Estimated by a model fitted to DFT

surrogate r²SCAN+rVV10 gives the Ta₂Si(101)/Hf₅Ge₃(10-11) interface a work of separation of 4.23 J m⁻².